* Cd₃TeF₁₀ [Pnma], cadmium vacancy (V_{Cd}) diffusion, ion charge: 2, path: the easiest: ML-r2SCAN on a learned potential's paths migration barrier 1.3 eV
* LiCu2PSe4 [I-42m]: ML-r2SCAN+rVV10 predicted band gap 1.0 eV
* Sn-Ag compound Sn₅Ag₂ [C2/c]: ML-r2SCAN predicted band gap 0.0 eV
* P3̄m1 Mg₃Nb₆O₁₁(101̄0) covered by R3m indium monoselenide (0001): ML-r2SCAN+rVV10 with HSE06 band edges valence offset (film less substrate) -0.3 eV
* ZnCdSe (Zn content 31.25%)/InAlAs (In content 43.75%) heterojunction, pseudomorphic on InP(110): ML-HSE06 with spin–orbit coupling (remark: this method failed a lab check) hole barrier from the first layer into the second -0.6 eV
* Ba-Sn-Bi compound BaSn₂Bi [P1̄], (010) surface plane: ML-r2SCAN+rVV10 surface energy 0.5 J/m²
* lanthanum scandium aluminum oxide La₂ScAlO₆ [Pnma], substitutional silicon impurity at the aluminum site (SiAl): ML-DD-RSH-CAM (remark: further charges may be stable) transition level above valence band (+1/0) 6.2 eV
* double-layer LuBr(OH)₂: ML-r2SCAN+rVV10 (remark: this method failed a lab check) work of separation 0.75 J/m²
* MgTeO3·2H2O [P21/c]: ML-r2SCAN electron effective mass 1.8 electron masses
* amorphous Y0.6Hf0.4O1.7 on 4H-SiC: ML-r2SCAN with hybrid band edges (remark: a learned potential made the glass; this method failed a lab check) electron barrier 0.4 eV
* bismuth copper zirconium sulfide BiCuZrS₄ [Imma], substitutional gold impurity at the copper site (AuCu): ML-HSE06 (remark: further charges may be stable) transition level above valence band (0/-1) 0.9 eV
* Y6F19 [P1]: an ML model of an optimally tuned hybrid predicted band gap 7.8 eV
* Fr2Li3I5 [C2/m]: ML-r2SCAN and r2SCAN+rVV10 electronic permittivity 3.2
* indium molybdenum oxide In₂MoO₆ [I4₁/acd], molybdenum self-interstitial (Moᵢ): ML-r2SCAN with HSE06 band edges (remark: further charges may be stable) transition level above valence band (+1/0) 2.7 eV
* Pm3̄m MgAg(110) on top of F4̄3m gallium arsenide (111)B: ML-r2SCAN+rVV10 (remark: this method failed a lab check) work of separation 1.4 J/m²
* lithium copper silicide LiCu₂Si₂ [P4/mbm], (111) surface plane: ML-r2SCAN work function 4.2 eV